Output of a DFT surrogate for possibly hypothetical materials (not simulated directly):

We ran ML-DFT-r2SCAN on Sr3Pd3Ag in Cmcm, no. 63 and found that its bulk elastic modulus is 51.7 GPa.

When SbPS2Cl2 in I-4c2, no. 120 is calculated with ML-r²SCAN+U+rVV10, the bulk elastic modulus is 14.8 GPa.